Estimates for ideal, clean interfaces

* cubic CeO2(111)/cubic AgCl(100): surrogate r2SCAN+rVV10 ideal work of separation (W_sep) 0.58 J m⁻²
* tetragonal VNi3(001)/cubic RbI(100): surrogate r2SCAN+rVV10 (remark: this method failed a lab check: work of separation) ideal work of separation (W_sep) 0.62 J m⁻²